Estimates, from a fitted model

For each compound: ML-estimated Young's modulus [GPa]; ML-estimated formation enthalpy [eV atom⁻¹]
Ga0.02Cu2Ge0.98Se3 = 58 -0.30
AlHf$_6$SiC$_4$ = 305 -1.0
CdLi$_2$Fe (Fm-3m) = 48.7 0.01
Co0.66Zn3.34N = 147 -0.08
AlAsIn$_2$O$_7$ = 156 -2.1
Ta$_{0.3}$V$_{0.7}$C = 484 -0.62
PtNdB$_{14}$ = 381 -0.31
Fe$_{3.16}$Ge$_{0.84}$N$_{0.86}$ = 187 -0.12
Ti$_{2.0916}$Li$_{0.8964}$Sn$_{0.996}$Fe$_{0.02}$ = 118 -0.35
Tb$_{0.0667}$Yb$_{0.667}$Er$_{0.6003}$Lu$_{0.667}$Si$_2$O$_7$ = 192 -3.5
Ta$_{2.55}$Mn$_{0.45}$ = 215 -0.03
Ni0.2Cu0.8 = 153 0.00
LaAl0.16Ni4.84 = 162 -0.27
Ti$_4$ZrNF$_4$ = 183 -2.5
HfAs$_{0.3136}$Sb$_{0.6664}$ = 161 -0.9
AgFe$_2$ (I4/mmm) = 129 0.22
Nb$_{0.9}$V$_{0.1}$Si = 299 -0.63
CdCaSb$_2$ = 59 -0.60
Pd$_{3.7}$Ru$_{0.3}$ = 150 0.04
TbMn1.98Sc0.02 = 102 -0.10
Mn$_2$Lu = 134 -0.15
Zn$_3$Si$_2$Ru$_2$ = 195 -0.37
Ni$_{0.58}$Rh$_{1.42}$ = 315 0.01
Br$_{0.25}$Cl$_{0.75}$ = 11.4 -0.15
Ni$_4$FeLu = 172 -0.32
Cd$_2$Li$_2$BaGe$_2$ = 61 -0.42
V$_{0.71}$Pd$_{0.29}$ = 183 -0.14
Ga$_3$Gd$_2$Mo$_4$N$_3$ = 209 -0.68
RuC$_2$ = 415 0.26
I$_2$O$_3$ = 44.8 -0.36
Hf0.14Ti0.86 = 120 -0.03
In$_{0.95}$Au$_{0.05}$ = 31.9 -0.04